ML estimates for materials that may not exist (not first-principles results).

ML-DFT (r2SCAN) run on Sc4Zr3O12 (scandium zirconate) [P-1, No. 2] (remark: without LO-TO splitting) finished: top optical phonon = 741 cm⁻¹
ML-DFT (r2SCAN) run on Ba5NiO2 [P-3m1] (remark: without LO-TO splitting) finished: top optical phonon = 304 cm⁻¹
ML-DFT (r2SCAN) run on Cd2MgS3 [Imm2, No. 44] (remark: without LO-TO splitting) finished: top optical phonon = 336 cm⁻¹
ML-r2SCAN+rVV10 run on HgIn4As4Se [R3m, No. 160] (remark: without LO-TO splitting) finished: top optical phonon = 230 cm⁻¹